Surrogate-model predictions

Crystal	Space group	Case	Theory	Result
4H-SiC	-	nearest-neighbour configuration of Mg substituting for Si and the As-on-Si substitution	estimated HSE06	E_B (neutral) 3 eV
β-Ga2O3	C2/m	H_i interstitial beside interstitial Cu	estimated HSE06	binding energy (attraction positive) for Cu_i(-1) + H_i(+1) → Cu_i–H_i(0) 0.97 eV
monoclinic HfO2	-	first-neighbour pair formed by the Y-on-Hf substitution and the B_Hf substitutional defect	ML-predicted HSE06	neutral-state association energy 1.6 eV
w-AlN	-	interstitial Cr and interstitial Cl on neighbouring sites	ML-estimated HSE06	binding energy at E_F = mid-gap 0.72 eV
diamond-cubic Ge	-	extra Cl atom between lattice sites as a nearest neighbour of Sb on the Ge sublattice	ML-HSE06	binding energy with pair and constituents neutral 0.34 eV
α-Al2O3	-	one Zn atom in place of a host Al atom with the Ta-on-Al substitution as its nearest neighbour	surrogate HSE06	binding energy (positive if they attract) (Ta_Al(-2) + Zn_Al(-1) → Ta_Al–Zn_Al(-3)) -0.48 eV
wurtzite GaN	-	Se on the N site paired with a vacant Ga site	ML-predicted HSE06	binding energy (positive if they attract) (Se_N(+1) + v_Ga(0) → Se_N–v_Ga(+1)) 2.29 eV
rutile TiO2	-	nearest-neighbour pair of a single Ag atom replacing Ti and the N_i defect	surrogate HSE06	equilibrium binding energy at the host's own trapped hole's level 0.36 eV
wurtzite ZnO	P63mc	Nb-on-Zn substitution and one Zn atom in an interstitial position side by side	ML-estimated HSE06	binding energy with the Fermi level at mid-gap -1.71 eV
baddeleyite (ZrO2)	-	Re_Zr-Ti_Zr pair	surrogate HSE06	reaction energy gain for Re_Zr(-1) + Ti_Zr(-1) → Re_Zr–Ti_Zr(-2) 0 eV
zinc-blende InP	F-43m	1NN complex of As on the In sublattice with substitutional Nb on the In site	ML-HSE06	fixed-charge binding energy for As_In(0) + Nb_In(+1) → As_In–Nb_In(+1) 0.36 eV
α-quartz SiO2	-	Lu occupying one Si site as a nearest neighbour of C at an interstitial site	estimated HSE06	complex binding energy for total charge +2 1.66 eV
zinc-blende GaAs	-	S_As-Cu_i pair	ML-estimated HSE06	Fermi-level-dependent binding energy at mid-gap -0.3 eV
BN	F-43m	Cl-on-N substitution with interstitial O as its nearest neighbour	ML-predicted HSE06	stabilization energy of the pair in Cl_N(+2) + O_i(-2) → Cl_N–O_i(0) 4 eV
2H-WS2	P63/mmc	Se in place of one S atom beside Re substituting for W	ML-HSE06	binding energy (positive if they attract) (Re_W(+1) + Se_S(0) → Re_W–Se_S(+1)) -0.11 eV